Machine-learning estimates, not calculations

surrogate r²SCAN+rVV10 run on R3̄m PtCoO₂(0001) on a R3m NiS(112̄0) substrate finished: work of separation = 3.65 J/m^2